Neural-network predictions for materials that may not exist (not simulated directly):

We ran ML-r2SCAN on monoclinic VCr2Pd8 (space group C2/m) and found that its Drude plasma energy ħΩ_p is 2.32 eV.